Estimated by a model fitted to DFT

At the ML-predicted HSE06 level, the nearest-neighbour configuration of I occupying one Ge site and the Co_i defect in diamond-cubic Ge shows an equilibrium binding energy at the valence band's top of -0.6 eV. According to estimated HSE06, Hf on Zr's site next to interstitial Fe in monoclinic ZrO2 [P21/c] (remark: shallow levels aren't counted) has a transition level above valence band (0/-1) of 5.02 eV.